# Learned estimates of DFT results for known or invented materials (not first-principles results)

Formula; Symmetry; System; Method; Electron work function [eV]
LaNi4Pd; Cmmm; (010) surface; ML-r²SCAN; 3.30
Au9HgMg6; Cmcm; (1 1 0) face; ML-RPBE; 4.10
Y6Al3Re8Pt3; P21/m; (10-1) surface; ML-r²SCAN; 3.43
Cr6Sc2B; Fm-3m; (2 1 1) face; ML-r²SCAN; 3.68
Ba2RuO4; I4/mmm; (101) surface; ML-r²SCAN; 2.12
Zr2Ta2N3; C2/m; (1 0 1) face; ML-r²SCAN; 3.02
Cd2PdBa; Cmcm; (0 1 0) face; ML-r²SCAN; 2.17
In11ZnY; C2/m; (0 0 1) face; ML-r²SCAN; 4.06
SrNi2Si4; P4_2/mnm; (1 1 0) face; ML-r²SCAN; 3.46
Co4Mg3Si4; I-43m; (1 1 1) face; ML-GGA-PBEsol; 4.21
Rh4GdP4; Imma; (0 0 1) face; ML-r²SCAN; 4.25
Al3Ir2; Cmcm; (0 0 1) face; ML-r²SCAN; 4.52